Approximate values from a learned model for materials that may not exist:

We ran ML-r2SCAN+rVV10 with HSE06 band edges on a missing strontium atom in tetragonal Cu2SrGeTe4 [I-42m, #121] (remark: further charges may be stable) and found that its (−/0) level relative to the valence band maximum is 0.0 eV.

When B2O3(01−11) covered by Be(0001) is calculated with ML-r2SCAN+rVV10 (remark: this method failed a lab check), the work of separation is 0.2 J m-2.

We ran ML-r2SCAN meta-GGA on tetragonal Ca2MoPt [P4/mmm, #123] and found that its G-modulus is 31 GPa.

We ran ML-r2SCAN+U on monoclinic CuGe2O5 [P2_1/m, #11] and found that its estimated band gap E_g is 2.5 eV.

When a Ti(10-10)/CaIn2P2(0001) stack is calculated with ML-r2SCAN+rVV10 with HSE06 band edges (remark: this method failed a lab check), the barrier height Φ_Bn is 1.0 eV.

We ran ML-r2SCAN meta-GGA on the (0001) surface of Lu2O2Se [P-3m1] and found that its E_vac − E_VBM is 4.8 eV.

When amorphous Sb17Se59Si8Te16 is calculated with ML-r2SCAN+D3 (remark: a learned potential made the glass), the energy of formation is -0.1 eV atom⁻¹.

We ran ML-r2SCAN meta-GGA on rhombohedral Na3LuTa2O8 [R3m, #160] and found that its low-frequency dielectric constant is 22.

We ran ML-r2SCAN and HSE06 on Tm2Mg(SiO4)2(TeO3)2 [P-1] and found that its low-frequency dielectric constant is 10.

When germanium substituting for phosphorus in triclinic PtSi3P2 [P1, #1] is calculated with ML-HSE06 hybrid DFT (remark: further charges may be stable), the (0/+) level relative to the valence band maximum is 0.0 eV.

When the (11-20) face of hexagonal Nb4In2SnB2 [P-6m2, #187] is calculated with ML-r2SCAN+rVV10, the vacuum work function is 3.9 eV.

When Os(0001) on La2O3(0001) (A-type sesquioxide structure) is calculated with ML-r2SCAN+rVV10 with HSE06 band edges, the barrier height Φ_Bn is 2.5 eV.